These calculated values have been blurred a little, so none is exact.

Applied to the O-doped Ru (21-30) GB (interstitial site 2), approximate r²SCAN gives the segregation energy per defect as -1.96 eV.
Next is Zn replacing Al or Ga at the interface of Al$_{0.25}$Ga$_{0.75}$As grown on GaAs(001) (0.78 x 10^14 cm^-2), where approximate r²SCAN puts the interfacial segregation energy relative to bulk GaAs at -0.01 eV.
This section concerns cubic AlAs(110)/orthorhombic SiSe$_2$(010), whose CBM of AlAs relative to SiSe$_2$ in approximate r²SCAN+rVV10 with HSE06 band edges is -0.1 eV.
In the case of C replacing As at the interface between Al$_{0.25}$Ga$_{0.75}$As and the GaAs(001) substrate (1.56 x 10^14 cm^-2), the impurity energy difference (Al$_{0.25}$Ga$_{0.75}$As bulk minus GaAs bulk) from approximate HSE is about -0.10 eV.
The short answer is that the approximate HSE E(+3/+2) - E$_{VBM}$ for $\mathrm{Hf_{In}}$-$\mathrm{V_{O}}$ in cubic indium sesquioxide is 2.3 eV.
According to approximate r²SCAN, the vacancy formation energy (VFE) for $\mathrm{V_{Rh}}$-mediated $\mathrm{Zr_{Rh}}$ diffusion in metallic rhodium equals 1.9 eV.
The approximate HSE result for the pairing energy for neutral defects (positive means attraction) of Au on Si's site next to interstitial Si in diamond cubic Si (Fd-3m) (remark: Au_Si–Si_i(0) has rearranged away from the named sites) is 2.93 eV.
For $\mathrm{Si_{Hf}}$-$\mathrm{N_{i}}$ in monoclinic hafnium dioxide (remark: N_i can rearrange into a lower defect), we find the approximate HSE pairing energy for neutral defects (positive means attraction) to be about 1.72 eV.
Q: What is the approximate HSE E(+2/+1) - E$_{VBM}$ for $\mathrm{Mg_{Al}}$-$\mathrm{N_{O}}$ in alpha-aluminium oxide (R-3c)? A: 1.0 eV.
Approximate r²SCAN with HSE06 band edges Φ$_{Bn}$ for Si(001) covered by VNi$_2$Ga (remark: this method failed its lab check): 0.1 eV.
